Surrogate-model predictions

ML-HSE06 predicts that S occupying one Se site in the first coordination shell of an extra H atom between lattice sites in 2H-WSe2 has a neutral-state association energy of 0.06 eV.